# Predictions of a model fitted to DFT for materials that may not exist

Crystal	Theory	Mass per unit volume [g cm⁻³]
amorphous Ga$_{14}$As$_{36}$S$_{50}$	an ML model of a learned potential	3.42
amorphous Si74Mg18Ta8 oxide	an ML model of a learned potential	2.76
amorphous 68.4SiO$_2$·25.7Al$_2$O$_3$·5.9Ta$_2$O$_5$	an ML model of a learned potential	2.88
amorphous As$_{30}$Sb$_{11}$Se$_{59}$	an ML model of a learned potential	4.49
amorphous Al70As30 oxide	an ML model of a learned potential	3.28
amorphous Si$_{0.57}$La$_{0.43}$O$_{1.435}$N$_{0.234}$	an ML model of a learned potential	4.40
amorphous 32.6La$_2$O$_3$·51.9SiO$_2$·9.6Sc$_2$O$_3$·5.9Al$_2$O$_3$	an ML model of a learned potential	4.57
amorphous Sb10Si9Ge81	an ML model of a learned potential	4.88